Predictions of a model fitted to DFT for real and hypothetical materials

compound & symmetry & system & theory & remark & result \\
\hline
La$_8$MgAg$_2$ & C2/m & - & ML-r²SCAN & - & shear modulus 13.2 GPa \\
SrLuAl$_5$C$_5$ & Cm & temperature: 300 & ML-r²SCAN & - & mean lattice thermal conductivity with one isotope of each element at 300 K by the Boltzmann equation in r2SCAN 10.7 W/(m K) \\
Lu2HfSnS6 & Fdd2 & - & ML-r²SCAN+rVV10 & - & mean electron effective mass 0.76 m_e \\
junction between Ba$_{0.5}$Sr$_{0.5}$HfO$_3$ and SrZrO$_3$, (001) orientation, at the in-plane lattice constant of Y$_{0.5}$Bi$_{0.5}$ScO$_3$ & - & - & an ML model of a dielectric-dependent hybrid + spin-orbit coupling & this method failed a lab check & electron barrier from the first layer into the second -0.11 eV \\
crystalline Mo3VN4 on amorphous HfO2 with 4.5 O/nm² between them & - & - & ML-r²SCAN & a learned potential made the glass & unrelaxed work of separation 3.60 J/m² \\
PtO & P42/mmc & - & ML-r²SCAN & - & shear modulus 40.4 GPa \\
Ba$_3$Ca$_2$MnO$_3$ & P3m1 & - & ML-vdW-DF-cx & - & formation energy -1.76 eV/atom \\
Sr7CaSn4 & P4/mmm & - & ML-r²SCAN & - & shear modulus 17.6 GPa \\